Surrogate-model predictions

| Crystal | Theory | Remark | Interfacial work of separation [J/m²] |
|---|---|---|---|
| film of CuPd(110) on WB(110) | ML-estimated r2SCAN+rVV10 | this method has passed no lab check, and failed one on pairs that react | 3.53 |
| LiBr(110) [Fm-3m]/TlBr(110) [Pm-3m] stack | ML-estimated r2SCAN+rVV10 | - | 0.58 |
| LaOS(201) [Cmce]/SrS(100) [Fm-3m] stack | ML-estimated r2SCAN+rVV10 | - | 0.69 |
| Pm-3m AuZn(110) on Cmc21 HfGeTe4(010) | ML-estimated r2SCAN+rVV10 | this method failed a lab check: work of separation | 0.65 |
| I4/mmm NbPd3(001) on F-43m GaSb(100) | ML-estimated r2SCAN+rVV10 | this method failed a lab check: work of separation | 2.77 |
| Mg₃Sb₂(0001) [P-3m1]/BaMg₂Sb₂(0001) [P-3m1] stack | ML-estimated r2SCAN+rVV10 | - | 1.26 |
| P21/c MoO2(010) on P4/mmm MnPt(101) | ML-estimated r2SCAN+rVV10 | - | 1.92 |
| PdAs₂(100) [Pa-3]/TiPtSn(100) [F-43m] stack | ML-estimated r2SCAN+rVV10 | this method failed a lab check: work of separation | 2.43 |
| AlGaN₂(010) [Pmc2₁] [wurtzite (10-10)]/Mg₂NF(101) [I4₁/amd] stack | ML-estimated r2SCAN+rVV10 | - | 1.38 |
| P63/mmc Dy(10-10) on Fd-3m YPt2(111) | ML-estimated r2SCAN+rVV10 | - | 3.5 |
| Nb(100) [Im-3m]/Sr₂Si(100) [Pnma] stack | ML-estimated r2SCAN+rVV10 | this method failed a lab check: work of separation | 1.54 |
| TaBO₄(110) [I4₁/amd]/PbI₂(0001) [P6₃mc] [4H polytype] stack | ML-estimated r2SCAN+rVV10 | - | 0.23 |
| MoP(10-10) [P-6m2]/TbNiSb(110) [F-43m] stack | ML-estimated r2SCAN+rVV10 | this method failed a lab check: work of separation | 2.34 |
| V(100) [Im-3m]/NiSb(10-11) [P6₃/mmc] stack | ML-estimated r2SCAN+rVV10 | - | 3.87 |
| film of La(111) on Mo-terminated Mo₃Si(110) | ML-estimated r2SCAN+rVV10 | this method has passed no lab check, and failed one on pairs that react | 3.2 |
| P43212 Y2Ge2O7(001) on Pnnm RuSb2(101) | ML-estimated r2SCAN+rVV10 | - | 0.89 |
| Y₂C₃(100) [I-43d]/Ti₃AlC(100) [Pm-3m] stack | ML-estimated r2SCAN+rVV10 | - | 3.02 |
| P4/mmm MnAl(001) on Cmcm LaRh(111) | ML-estimated r2SCAN+rVV10 | - | 2.58 |
| HfB₂(0001) [P6/mmm]/Bi₃Se₄(0001) [R-3m] stack | ML-estimated r2SCAN+rVV10 | - | 3.53 |
| Fd-3m Bi2Ru2O7(111) on P63mc CdSe(10-10) | ML-estimated r2SCAN+rVV10 | this method failed a lab check: work of separation | 0.65 |
| Fm-3m Co(100) on P4/mbm Ta3B2(110) | ML-estimated r2SCAN+rVV10 | - | 4.66 |
| F-43m InAs(110) on Pnma NaMgF3(001) | ML-estimated r2SCAN+rVV10 | - | 0.35 |
| HfSiS(001) [P4/nmm]/SrSiO₃(11-1) [C2/c] stack | ML-estimated r2SCAN+rVV10 | this method failed a lab check: work of separation | 0.76 |
| B₂O₃(01-11) [P3₁21]/ZnTe(110) [F-43m] stack | ML-estimated r2SCAN+rVV10 | - | 0.21 |